Estimated by a model fitted to DFT

ML-estimated r2SCAN+rVV10 run on I4/mcm CuAl2(110) on I4/mmm Ca2ZnN2(001) (remark: this method failed a lab check: work of separation) finished: work of separation = 1.4 J/m²